# Estimates from a network trained on simulations (not first-principles results)

CuZr/amorphous HfO2 interface, interfacial oxygen 2 nm⁻² / ML-DFT-r2SCAN (remark: a learned potential made the glass) / unrelaxed work of separation 3.63 J/m²
LaNb on amorphous ZrO2 / ML-DFT-r2SCAN (remark: a learned potential made the glass) / unrelaxed work of separation 3.41 J/m²